Properties predicted by machine learning for real and hypothetical materials (not calculations):

ML-r2SCAN gives TiRu₃Rh₁₂ [P4/mmm] an atomization energy per atom of 5.73 eV/atom.
ML-r2SCAN gives CaNdAlO₄ [Cmmm] an atomization energy per atom of 6.48 eV/atom.
ML-r2SCAN predicts that CrPd5In [P4/mmm] has a largest magnetic moment from the spin density integrated over an atomic sphere of 3.41 Bohr magnetons.
ML-r2SCAN gives CsMoO₂F₃ [Imma] a maximum ωLO(Γ) of 1022 cm-1.